cubic Co<sub>21</sub>Sn<sub>2</sub>Sb<sub>6</sub> (space group Fm-3m), (111) surface
functional: ML-RPBE
RPBE-calculated oxygen adsorption energy ΔE_O*: 0.25 eV

tetragonal Sc<sub>2</sub>MgP<sub>2</sub> (space group P4/mbm), (211) surface
functional: an ML model of the study of adsorption in HSE06 (starting from r²SCAN's structures)
hybrid-DFT (HSE06) adsorption energy for *Cl: -2.77 eV

FeCoRuGe (space group F-43m), (110) surface
functional: an ML model of the study of adsorption in HSE06+D4 (starting from r²SCAN+rVV10's structures)
HSE06+D4 adsorption energy of sulfur: -2.36 eV

monoclinic LiV<sub>15</sub>C<sub>8</sub> (space group Cm), (20-1) surface
functional: an ML model of the study of adsorption in HSE06 (starting from r²SCAN's structures)
hybrid-DFT (HSE06) adsorption energy for *S: -3.43 eV

MnInAl2 (space group P42/mnm), (100) surface
functional: ML-RPBE
RPBE-calculated hydrogen adsorption energy ΔE_H*: -0.25 eV

tetragonal KLiZnGeP<sub>4</sub> (space group I-4), (110) surface
functional: ML-RPBE
RPBE-calculated chlorine adsorption energy ΔE_Cl*: -1.09 eV

cubic ZnS (space group F-43m), (110) surface
functional: an ML model of the study of adsorption in HSE06+D4 (starting from r²SCAN's structures)
E<sub>ads</sub> of CO (HSE06+D4): -0.38 eV

V3N2 (space group R-3c), (11-23) surface
functional: an ML model of the study of adsorption in HSE06 (starting from r²SCAN's structures)
COOH adsorption energy (HSE06): -2.28 eV